ML estimates for possibly hypothetical materials (not calculations).

Compound; Symmetry; Theory; α_dir(589 nm) [per μm]
InTeSe2; P1, No. 1; ML-r2SCAN+rVV10 shifted to the HSE06 gap; 12.3
CsSbS2; P21/c, No. 14; ML-r2SCAN+rVV10 shifted to the HSE06 gap; 0.0
Sb8H12Na2N2O13; P21/m, No. 11; ML-r2SCAN+rVV10 shifted to the HSE06 gap; 0.0
MnMg3Te4; P-43m, No. 215; ML-r2SCAN shifted to the HSE06 gap; 0.0